# ML estimates for real and hypothetical materials (not first-principles results)

According to ML-r2SCAN, Mg₂Cd₄Te₃S₃ (P4̄m2) has an electronic contribution to the dielectric constant from r2SCAN of 5.8. According to ML-r2SCAN, BeCd₈Hg₇S₁₆ (P1) has an electronic part of the relative permittivity (εel) of 6.9. At the ML-r²SCANh level, MnO2 (Pbca) shows an electronic part of the relative permittivity (εel) of 9. At the ML-HSE06 level, BiInO₃ (R3m) shows an electronic part of the relative permittivity (εel) of 4.6. At the ML-r2SCAN level, Rb₂ZnCl₄ (Pnma) shows an electronic part of the relative permittivity (εel) of 2.5. At the ML-r2SCAN level, Cs2Sc2(Te4O10)(TeO3)2 (P-1) shows an electronic part of the relative permittivity (εel) of 3.7. According to ML-r²SCAN and HSE06, SrCu4TiO(PO4)4 (P4212) has an electronic part of the relative permittivity (εel) of 3.1. At the ML-HSE06 level, LaTi₄GeBi₂O₁₃ (P1) shows an electronic part of the relative permittivity (εel) of 5.6. At the ML-HSE06 level, SrMnTeO₆ (P312) shows an electronic part of the relative permittivity (εel) of 3.8. According to ML-HSE06, AlPS₄ (P4̄2c) has an electronic part of the relative permittivity (εel) of 4.0. According to ML-r2SCAN, RbZn₂(AlO₃)Br₂ (R32) has an electronic part of the relative permittivity (εel) of 2.6. At the ML-r2SCAN level, YTaO4 (C222) shows an electronic part of the relative permittivity (εel) of 4.2.